(001)-oriented LaZrIr surface in P4/nmm
functional: ML-RPBE
E$_{ads}$(O) from RPBE: -2.12 eV

(11$\bar{2}$0)-oriented Sc$_4$GaGe$_3$ surface in R3
functional: ML-RPBE
E$_{ads}$(H) from RPBE: -0.46 eV

(10$\bar{1}$4)-oriented Zr$_4$C$_3$N surface in R$\bar{3}$m
functional: an ML model of the study of adsorption in HSE06 (starting from r2SCAN's structures)
H adsorption energy (HSE06): -0.38 eV

(0001)-oriented Ta$_2$NbC$_3$ surface in P$\bar{3}$m1
functional: ML-RPBE
E$_{ads}$(N) from RPBE: -1.07 eV

(102)-oriented NbGe$_5$ surface in P4/mmm
functional: an ML model of the study of adsorption in HSE06 (starting from r2SCAN's structures)
energy of adsorption of OH from the Heyd–Scuseria–Ernzerhof (HSE06) functional: -0.59 eV

(0001)-oriented TiSb$_4$S$_8$ surface in P6$_3$/mmc
functional: ML-r2SCAN
E$_{ads}$(H) from r2SCAN: 0.38 eV

(001)-oriented USiTe surface in I4/mmm
functional: ML-RPBE
DFT-RPBE HCOO adsorption energy: -0.26 eV

(0001)-oriented Pt$_8$Zr$_{27}$N$_{24}$ surface in R32
functional: ML-BEEF-vdW, on RPBE's structures
energy of adsorption E$_{ad}$ of sulfur at the BEEF-vdW level: -0.60 eV

Mg4NiO4(OH)2 in R-3m, (10-10) surface
functional: ML-RPBE
E$_{ads}$(N) from RPBE: 2.16 eV

Mg2AlC in R-3m, (10-14) surface
functional: an ML model of the study of adsorption in HSE06 (starting from r2SCAN's structures)
H adsorption energy (HSE06): -0.63 eV

(10$\bar{1}$0)-oriented Ti$_2$SiIr surface in P6$_3$/mmc
functional: ML-RPBE
DFT-RPBE CO adsorption energy: -1.53 eV

(10$\bar{1}$4)-oriented Pd$_2$HfO$_5$ surface in R$\bar{3}$m
functional: an ML model of the study of adsorption in HSE06+D4 (starting from r2SCAN's structures)
ΔE_S* (HSE06+D4): -0.26 eV

(010)-oriented CaYNi surface in Cmcm
functional: ML-r2SCAN
E$_{ads}$(O) from r2SCAN: -2.84 eV

(11$\bar{2}$0)-oriented Chevrel-phase BiMo$_6$Se$_8$ surface
functional: ML-RPBE
E$_{ads}$(H) from RPBE: 0.31 eV

Ag6AuBi in P-6m2, (10-11) surface
functional: ML-RPBE
E$_{ads}$(O) from RPBE: 1.68 eV

YNbC2 in R-3m, (10-14) surface
functional: ML-RPBE
E$_{ads}$(Cl) from RPBE: -1.30 eV

(102)-oriented Mn$_3$WRu$_2$As$_3$ surface in Amm2
functional: ML-RPBE
E$_{ads}$(H) from RPBE: -0.67 eV

VZnAs in Amm2, (100) surface
functional: ML-RPBE
E$_{ads}$(O) from RPBE: -0.36 eV

(0001)-oriented Mg$_2$LaCr$_3$S$_8$ surface in R$\bar{3}$m
functional: an ML model of the study of adsorption in HSE06+D4 (starting from r2SCAN's structures)
ΔE_H* (HSE06+D4): 0.03 eV

(011)-oriented MgCoAl$_3$ surface in Pnma
functional: ML-RPBE
E$_{ads}$(H) from RPBE: -0.42 eV

SrMg2AuGa in I4mm, (001) surface
functional: an ML model of the study of adsorption in HSE06+D4 (starting from r2SCAN's structures)
ΔE_S* (HSE06+D4): -2.52 eV

CoNiSi in Imma, (121) surface
functional: ML-RPBE
E$_{ads}$(N) from RPBE: -0.02 eV

RuGa in P6/mmm, (10-10) surface
functional: ML-r2SCAN
E$_{ads}$(O) from r2SCAN: 0.02 eV

(0001)-oriented Zr$_2$InC surface in P6$_3$/mmc
functional: ML-r2SCAN
E$_{ads}$(F) from r2SCAN: -3.35 eV